Machine-learning estimates, not calculations

[ML-predicted r2SCAN+rVV10] Ru (0001)/rutile-type OsO2 (101) interface (remark: this method has passed no lab check, and failed one on pairs that react): work of separation = 3.32 J/m²
[ML-predicted r2SCAN+rVV10] tetragonal Y2BiO2 (001)/monoclinic NdS2 (010) (remark: this method failed a lab check: work of separation): work of separation = 2.36 J/m²